Rough figures, taken from calculations and perturbed at random.

The short answer is that the approximate PBE0 complex binding energy (H$_{\mathrm{i}}^{•}$ + O$_{\mathrm{i}}^{•}$ → (H$_{\mathrm{i}}$-O$_{\mathrm{i}}$)$^{••}$, positive = bound) for an O–H defect pair (O$_{\mathrm{i}}$–H$_{\mathrm{i}}$) in cubic indium sesquioxide is -0.1 eV.
For a N–Ge defect pair (N$_{\mathrm{i}}$–Ge$_{\mathrm{Ga}}$) in alpha-gallium(III) nitride, the complex binding energy (Ge$_{\mathrm{Ga}}^{•}$ + N$_{\mathrm{i}}^{•}$ → (Ge$_{\mathrm{Ga}}$-N$_{\mathrm{i}}$)$^{••}$, positive = bound) expected from approximate DFT-r2SCAN is about -0.51 eV.
According to approximate r²SCAN (VASP, unrelaxed), the ΔSBH for electrons for the Se-doped a-Ti$_{0.50}$Si$_{0.50}$/Si contact (sample 6, dopant on Si site 4 in the film, coordination 6 Ti + 1 Si) equals about -0.2 eV.
System: In0.8125Ga0.1875As0.375P0.625/In0.375Ga0.625As0.375P0.625 on InP(110); functional: approximate HSE06 + SOC; conduction band discontinuity ΔE$_{c}$ (positive if higher in In$_{0.375}$Ga$_{0.625}$As$_{0.375}$P$_{0.625}$): 0.2 eV.
Next is the Al$_{0.25}$Ga$_{0.75}$As-on-GaAs(001) heterointerface, where approximate DFT-r2SCAN puts the valence band discontinuity ΔE$_{v}$ (positive if higher in Al$_{0.25}$Ga$_{0.75}$As) at about 0.1 eV.
The approximate DFT-HSE06 segregation energy from bulk Si for substitutional N on the Si site at the GaP/Si(001) interface (1.69×10¹⁴ per cm²) (remark: another sort of site lies lower) is about -0.53 eV.
Within approximate DFT-r2SCAN, the dopant energy in bulk In$_{0.5}$Ga$_{0.5}$P relative to bulk GaAs for C in place of As or P at the interface of In0.5Ga0.5P on GaAs(001) (1.56×10¹⁴ per cm²) comes to 0.17 eV.
In approximate DFT-r2SCAN, the segregation energy from bulk Si associated with the Li interstitial at the interface between Si$_{0.5}$Ge$_{0.5}$ and the Si(001) substrate (1.69×10¹⁴ per cm²) (remark: the alloy is an ordered stand-in) is about 0.0 eV.
Modelling Ti on Mo's site next to interstitial H in 2H-MoS2 (P63/mmc) with approximate DFT-HSE06, one finds that the transition level ε(0/-) measured from the VBM is 0.94 eV.
Approximate r²SCAN with HSE06 band edges predicts the electron Schottky barrier for a RuGa contact on 4H-SiC (000-1) (remark: this method failed its lab check) to be 0.9 eV.
